At the ML-r²SCAN level, Sc5Zr2S2 (No. 64) shows a (ρλ)_max (worst transport axis) of 41 ×10⁻¹⁶ Ω m². At the ML-r²SCAN level, Nb3Cu6Si3Pd (No. 147) shows a (ρλ)_max (worst transport axis) of 34 ×10⁻¹⁶ Ω m².